compound	space group	method	result
RhNi2La6	P21/c	ML-r2SCAN meta-GGA	minimum plasma frequency 1.71 eV
HfBaSe3	P63/mmc	ML-r2SCAN+rVV10	Fermi-surface rms average of vF 2.65 ×10⁵ m/s